Surrogate-model predictions

{"formula": "α-Al2O3", "sg": "R-3c", "case": "F on O's site next to Ta on Al's site", "xc": "surrogate HSE06 hybrid DFT", "remark": "shallow levels aren't counted", "(0/-1) thermodynamic transition level above the valence band edge [eV]": 6.56}
{"formula": "3C-SiC", "case": "germanium incorporated on the silicon sublattice complexed with gold incorporated on the silicon sublattice", "xc": "surrogate HSE06 hybrid DFT", "E_bind ((Au_Si-Ge_Si)[0] from Au_Si[0] + Ge_Si[0], isolated defects minus complex) [eV]": -0.06}